{"formula": "orthorhombic Zr2IrPd", "sg": "Amm2, orthorhombic", "xc": "ML-r²SCAN", "energy of the lowest-lying plasmon [eV]": 13.2}
{"formula": "tetragonal Ta5WRe4", "sg": "P4/mmm, tetragonal", "xc": "ML-r²SCAN", "13 component of the elastic stiffness tensor in Voigt notation [GPa]": 175}
{"formula": "trigonal Hf10Si6N", "sg": "P-31m, trigonal", "xc": "ML-r²SCAN", "Poisson's coefficient ν": 0.230}
{"formula": "hexagonal SrAuZn", "sg": "P-6m2, hexagonal", "xc": "ML-r²SCAN", "(ρλ)_max (worst transport axis) [×10⁻¹⁶ Ω m²]": 15.7}
{"formula": "Ca4Ti2Al2Ge3O17", "sg": "P1", "xc": "ML-r²SCAN", "mean energy of the longitudinal polar phonons [meV]": 67.5}
{"formula": "monoclinic Lu2ZrIn4F14", "sg": "C2, monoclinic", "xc": "ML-r²SCAN", "inverse volume compressibility [GPa]": 28}
{"formula": "trigonal Cd3Te2S", "sg": "P-3m1, trigonal", "xc": "ML-r2SCAN+rVV10", "13 component of the elastic stiffness tensor in Voigt notation [GPa]": 38}
{"formula": "Ca2NbN3", "sg": "Cmce", "xc": "ML-r2SCAN + SOC", "spin splitting of the valence band [meV]": 0.00}